Machine-learning estimates, not calculations

When substitutional Ge on the Si site complexed with substitutional vanadium on the Si site in 3C-SiC is calculated with surrogate HSE06 hybrid DFT, the Eb ((Ge_Si–vanadium_Si) (q = +1) formed from Ge_Si (q = 0) + vanadium_Si (q = +1), energy released on pairing) is -0.01 eV.

When substitutional Ta on the Zr site complexed with substitutional W on the Zr site in monoclinic ZrO2 is calculated with estimated HSE06 hybrid DFT (remark: shallow levels aren't counted), the (0/−1) charge transition level above the VBM is 4.77 eV.

We ran ML-predicted HSE06 hybrid DFT on substitutional K on the In site complexed with substitutional Zn on the In site in zinc blende InP (remark: shallow levels aren't counted) and found that its (+1/−1) charge transition level below the CBM is 1.12 eV.

We ran surrogate HSE06 hybrid DFT on interstitial Cl next to interstitial Ni in diamond cubic Si (Fd-3m) (remark: shallow levels aren't counted) and found that its (+1/0) charge transition level above the VBM is 1.02 eV.

When La on Hf's site next to interstitial O in HfO2 (Pca21) is calculated with ML-HSE06 hybrid DFT (remark: shallow levels aren't counted), the (+1/−1) charge transition level above the VBM is 1.2 eV.

We ran estimated HSE06 hybrid DFT on substitutional Nb on the Ga site complexed with substitutional Te on the N site in α-GaN and found that its Eb ((Nb_Ga–Te_N) (q = +1) formed from Nb_Ga (q = 0) + Te_N (q = +1), energy released on pairing) is 0.61 eV.

When substitutional C on the O site complexed with substitutional Ti on the Hf site in tetragonal HfSiO4 (I41/amd) is calculated with ML-estimated HSE06 hybrid DFT, the Eb ((C_O–Ti_Hf) (q = +5) formed from C_O (q = +5) + Ti_Hf (q = 0), energy released on pairing) is 1.66 eV.

We ran surrogate HSE06 hybrid DFT on Be on Y's site next to interstitial O in cubic Y2O3 (Ia-3) (remark: shallow levels aren't counted) and found that its (+1/0) charge transition level below the CBM is 4.3 eV.

When substitutional Hf on the B site complexed with substitutional Si on the B site in c-BN is calculated with estimated HSE06 hybrid DFT, the Eb (neutral pair from neutral constituents, energy released on pairing) is 1.8 eV.

When Fe on Al's site next to Hf on Al's site in alpha-Al2O3 (R-3c) is calculated with surrogate HSE06 hybrid DFT, the Eb ((Fe_Al–Hf_Al) (q = 0) formed from Fe_Al (q = -1) + Hf_Al (q = +1), energy released on pairing) is 1.01 eV.

When substitutional N on the As site complexed with substitutional Y on the B site in cubic BAs (F-43m) is calculated with ML-predicted HSE06 hybrid DFT (remark: shallow levels aren't counted), the (0/−1) charge transition level above the VBM is 1.58 eV.

We ran ML-HSE06 hybrid DFT on substitutional W on the Zn site complexed with a S vacancy in zinc blende ZnS (F-43m) and found that its Eb ((W_Zn–V_S) (q = 0) formed from W_Zn (q = 0) + V_S (q = 0), energy released on pairing) is 1.37 eV.

We ran ML-HSE06 hybrid DFT on migration of the Mn interstitial in zinc blende GaSb (q=0) and found that its migration barrier is 0.39 eV.

We ran surrogate r2SCAN meta-GGA on Zn migration by the vacancy mechanism in TaC (Fm-3m) (rock-salt, on Ta's site, paired with a vacancy of Ta) and found that its migration barrier is 4.36 eV.

When Ti migration by the interstitial mechanism in SnO (P4/nmm) (tetragonal, charge +2) is calculated with surrogate HSE06 hybrid DFT, the migration barrier is 1.07 eV.

We ran ML-predicted HSE06 hybrid DFT on substitutional C on the Ga site complexed with substitutional Si on the As site in ZB GaAs and found that its Eb (n-type limit, EF = Ec, energy released on pairing) is 0.81 eV.